Rough figures, taken from calculations and perturbed at random.

Entry for Si on Zr's site next to interstitial H in monoclinic ZrO2 (P21/c): approximate r²SCAN (-1/+1) transition level above the valence band = 2.44 eV.
Our approximate PBE0 estimate of the (+5/+7) transition level above the valence band for a defect pair of a tantalum dopant on a hafnium site and a sulfur dopant on an oxygen site in baddeleyite-type hafnium oxide (remark: the host may rearrange around S_O–Ta_Hf(+7); S_O–Ta_Hf(+7) may not be converged; S_O–Ta_Hf(+5) may not be converged; the host may rearrange around S_O–Ta_Hf(+5); a level of S_O–Ta_Hf may be missing) is about 1.04 eV.
The table lists the approximate HSE06 (-1/0) acceptor level above the valence band for a defect pair of a nitrogen dopant on an oxygen site and an aluminum dopant on a silicon site in α-quartz silica (P3221) as about 2.69 eV.
What does approximate HSE06 give for the (-3/-1) transition level above the valence band of F on O's site next to a vacancy of Hf in monoclinic HfO2 (P21/c) (remark: the host may rearrange around F_O–v_Hf(-1))? 1.8 eV.
